Surrogate-model predictions

ML-predicted r2SCAN+rVV10 predicts that CoAl(110) on Si-ended La2SiO5(010) (X1 oxyorthosilicate structure) (remark: this method failed a lab check: a work of adhesion's change between two substrates) has a separation work of 0.9 J m⁻².

ML-predicted r2SCAN+rVV10 gives Fm-3m ThN(100) on P2/c InTaO4(110) (remark: this method failed a lab check: work of separation) an ideal work of separation (W_sep) of 2.8 J m⁻².

ML-predicted r2SCAN+rVV10 predicts that the ScSe(100)/hexagonal Co(10-11) interface has an ideal work of separation (W_sep) of 2.1 J m⁻².

ML-predicted r2SCAN+rVV10 predicts that the Al(110)/Ti3AlC2(0001) interface has an ideal work of separation (W_sep) of 3.5 J m⁻².

ML-predicted r2SCAN+rVV10 gives I4/mcm V5Si3(110) on Im-3m W(100) an ideal work of separation (W_sep) of 6.5 J m⁻².

ML-predicted r2SCAN+rVV10 gives the MnIr(110)/ScB12(100) interface an ideal work of separation (W_sep) of 4.7 J m⁻².

ML-predicted r2SCAN+rVV10 predicts that the NaTlO2(10-14)/ScAuSn(100) interface has an ideal work of separation (W_sep) of 1.5 J m⁻².

ML-predicted r2SCAN+rVV10 predicts that the Na2HgO2(001)/trigonal GeO2(10-11) interface has an ideal work of separation (W_sep) of 1.1 J m⁻².

ML-predicted r2SCAN+rVV10 predicts that Sb(0001) on CaMoO4(112) (scheelite structure) (remark: this method failed a lab check: a work of adhesion's change between two substrates) has a separation work of 0.3 J m⁻².

ML-predicted r2SCAN+rVV10 predicts that the MgPd(110)/Zr3GeO8(001) interface (remark: this method failed a lab check: work of separation) has an ideal work of separation (W_sep) of 1.4 J m⁻².

ML-predicted r2SCAN+rVV10 predicts that P63/mmc InGaO3(11-20) on F-43m AlAs(110) has an ideal work of separation (W_sep) of 1.7 J m⁻².

ML-predicted r2SCAN+rVV10 predicts that the Mo3B2(201)/cubic CdSe(110) interface (remark: this method failed a lab check: work of separation) has an ideal work of separation (W_sep) of 1.8 J m⁻².

ML-predicted r2SCAN+rVV10 predicts that the SrSn2As2(0001)/tetragonal MoO2(101) interface has an ideal work of separation (W_sep) of 0.9 J m⁻².

ML-predicted r2SCAN+rVV10 predicts that the Pt(111)/IrSi(011) interface has an ideal work of separation (W_sep) of 3.5 J m⁻².

ML-predicted r2SCAN+rVV10 predicts that the Al(111)/PbZrO3(011) interface (remark: this method failed a lab check: work of separation) has an ideal work of separation (W_sep) of 1.3 J m⁻².

ML-predicted r2SCAN+rVV10 gives the Ta(111)/AlInAs2(100) [zincblende (110)] interface (remark: this method failed a lab check: work of separation) an ideal work of separation (W_sep) of 3 J m⁻².

ML-predicted r2SCAN+rVV10 gives Sn(100) on top of ScPO4(100) (zircon type) (remark: this method failed a lab check: a work of adhesion's change between two substrates) a separation work of 0.4 J m⁻².

ML-predicted r2SCAN+rVV10 predicts that the BaPd(010)/Xe(110) interface (remark: this method failed a lab check: work of separation) has an ideal work of separation (W_sep) of 0.1 J m⁻².

ML-predicted r2SCAN+rVV10 gives the MoN(10-10)/PaAs2(001) interface an ideal work of separation (W_sep) of 2.1 J m⁻².

ML-predicted r2SCAN+rVV10 predicts that the Y5Si3(10-10)/Na(100) interface has an ideal work of separation (W_sep) of 0.9 J m⁻².

ML-predicted r2SCAN+rVV10 gives Re(0001) on top of Ta2Si(112) (CuAl2 type) (remark: this method has passed no lab check, and failed one on pairs that react) a separation work of 4.7 J m⁻².

ML-predicted r2SCAN+rVV10 gives the Ta2B(001)/Co2MnSi(110) interface an ideal work of separation (W_sep) of 4.7 J m⁻².

ML-predicted r2SCAN+rVV10 predicts that the NbPd3(112)/Cu(100) interface has an ideal work of separation (W_sep) of 3.5 J m⁻².

ML-predicted r2SCAN+rVV10 predicts that the MnPd(001)/RbTbSe2(10-11) interface (remark: this method failed a lab check: work of separation) has an ideal work of separation (W_sep) of 1 J m⁻².

ML-predicted r2SCAN+rVV10 gives the Ti5Si4(101)/MgCu2(100) interface an ideal work of separation (W_sep) of 3 J m⁻².

ML-predicted r2SCAN+rVV10 predicts that Fm-3m ScS(100) on I-42d SiO2(001) (remark: this method failed a lab check: work of separation) has an ideal work of separation (W_sep) of 1.4 J m⁻².

ML-predicted r2SCAN+rVV10 predicts that the NbGa3(112)/Li(110) interface has an ideal work of separation (W_sep) of 1.9 J m⁻².

ML-predicted r2SCAN+rVV10 gives the Ru(0001)/V8N(100) interface an ideal work of separation (W_sep) of 6 J m⁻².

ML-predicted r2SCAN+rVV10 gives the NaNO3(10-14)/InF3(10-14) interface an ideal work of separation (W_sep) of 1 J m⁻².

ML-predicted r2SCAN+rVV10 predicts that the FeAl3Si2(001)/TiSb2(110) interface has an ideal work of separation (W_sep) of 2.2 J m⁻².

ML-predicted r2SCAN+rVV10 gives the ZrB12(110)/Gd2Sn2O7(110) interface (remark: this method failed a lab check: work of separation) an ideal work of separation (W_sep) of 2 J m⁻².

ML-predicted r2SCAN+rVV10 gives Pm-3m HoTl(100) on I41/a CaZnF4(001) (remark: this method failed a lab check: work of separation) an ideal work of separation (W_sep) of 2.3 J m⁻².